MnGe4O9 (C2) / ML-r²SCAN / effective mass of holes 25.5 m₀
LiCrH4 (I41/amd) / ML-r²SCAN / K0 61 GPa
NaSr6La2V3O16 (Cm) / ML-r²SCAN+U / K0 112 GPa
GdPdAl (P-62m) / ML-r²SCAN / shear modulus G 36.4 GPa
Ca2ZnO3 (P-3m1) / ML-HSE06 / electronic dielectric constant 3.71
BeGa2Se4 (I-42m), (001) surface / an ML model of the study of adsorption in HSE06+D4 (starting from r²SCAN's structures) / energy of adsorption of OH from the D4-corrected HSE06 hybrid functional 0.62 eV
Ti9MnVGaN6O (Pm) / ML-r²SCAN / Drude plasma energy ħΩ_p 2.50 eV
CsNi12Be8CdAs4 (Pmmm) / ML-r²SCAN / heat of formation -0.37 eV atom⁻¹
amorphous Ta0.6Ti0.4O2.3 on GaN / ML-r²SCAN with hybrid band edges (remark: a learned potential made the glass; this method failed a lab check) / CBM of Ta0.6Ti0.4O2.3 relative to GaN 0.97 eV
Ga6MgGe2S14 (P3) / ML-r²SCAN / effective mass of holes 2.99 m₀
Cu2CdGeS3Se (Cm), 300 K / ML-r²SCAN+rVV10 / lattice thermal conductivity without isotope scattering 4.3 W/mK
interface of AlAs0.9375P0.0625 with AlP, (110) orientation, at the in-plane lattice constant of Al0.25Ga0.75P / ML-HSE06 with spin–orbit coupling (remark: this method failed a lab check) / CBM of AlP relative to AlAs0.9375P0.0625 0.06 eV
crystalline MoZrN2 electrode on amorphous Al2O3, with 7 interfacial O atoms per nm² / ML-r²SCAN (remark: a learned potential made the glass) / unrelaxed W_sep 3.63 J/m^2
V3Pa9Mg4 (R-3m) / ML-r²SCAN / shear modulus G 38.7 GPa
ErSiBO5 (P21/c) / ML-r²SCAN / electronic dielectric constant 3.22
LiGeO2F (C2/m), (100) face, from the bulk band edges / ML-r²SCAN / ionization potential (IP) 7.76 eV
Rb2Hf(IO3)6 (R-3) / ML-HSE06 / estimated band gap Eg 4.90 eV
C4H4N8O2 (P21/c), (110) face / ML-r²SCAN+U+rVV10 / surface energy 0.19 J/m^2
Mg2HgTe3 (Cc), Ni on Mg's site / ML-HSE06 (remark: further charges may be stable) / charge-state transition level (0/-1) referenced to the VBM 1.35 eV
interface between Co(0001) and LaB6(111) (calcium hexaboride type) / ML-r²SCAN+rVV10 (remark: this method failed a lab check) / reversible work per unit area to separate the interface into two free surfaces 2.64 J/m^2
NbC contact to CdTe(110) / ML-r²SCAN / interfacial energy 1.07 J/m^2
cubic ScSb(100) deposited on tetragonal ScVO4(110) / ML-r²SCAN+rVV10 (remark: this method failed a lab check) / work per unit area to separate the interface into two free surfaces 0.80 J/m^2
KRb2Tb3O6 (R-3m) / ML-r²SCAN / K0 87 GPa
In0.0625Al0.5Ga0.4375N/ZnO on Al0.1875Ga0.8125N(10−10) / ML-HSE06 with spin–orbit coupling (remark: this method failed a lab check) / CBM of ZnO relative to In0.0625Al0.5Ga0.4375N -0.70 eV